At the ML-DFT (r2SCAN) level, Ca2NiRh in P4/mmm shows a bulk modulus B0 of 60 GPa.
At the ML-DFT (r2SCAN) level, Zr3Cu in Pm-3n shows a bulk modulus B0 of 107 GPa.
At the ML-DFT (r2SCAN) level, Ta5Pd3Se in P4/nmm shows a bulk modulus B0 of 98 GPa.
According to ML-r2SCAN+rVV10, AuSbS4 in P-1 has a bulk modulus B0 of 20 GPa.
According to ML-r2SCAN+rVV10, Sn3MoO6 in P2_1 has a bulk modulus B0 of 34 GPa.
According to ML-DFT (r2SCAN), Zr6Ti3FeNi9 in Immm has a bulk modulus B0 of 152 GPa.
According to ML-DFT (r2SCAN), LaIn2O6 in P-1 has a bulk modulus B0 of 115 GPa.
At the ML-DFT (r2SCAN) level, Lu2Se2S in R-3m shows a bulk modulus B0 of 27 GPa.